{"formula": "orthorhombic MgCa3Ge2", "sg": "Pmc2_1, No. 26", "case": "Mg-on-Ca antisite, in the growth that favours it most", "xc": "ML-r2SCAN with HSE06 band edges", "remark": "further charges may be stable", "formation energy with the Fermi level at midgap [eV]": 0.16}
{"formula": "tetragonal LiCuInGaTe4", "sg": "I-4, No. 82", "case": "N interstitial", "xc": "an ML model of the study of a defect (r2SCAN, against HSE06's band edges)", "remark": "further charges may be stable", "energy of formation of the defect with the Fermi energy at the gap centre, in the growth limit that favours it [eV]": 3.63}